crystal; symmetry; system; functional; remark; transition level ε(0/-) measured from the VBM [eV]
HgAl₃As₂Se₂; P4̄m2; antisite As on the Se sublattice; ML-r2SCAN with HSE06 band edges; further charges may be stable; 0.7
Sn₂O₃ (tin sesquioxide); R3̄; O-site N; ML-r2SCAN+rVV10 with HSE06 band edges; further charges may be stable; 0.8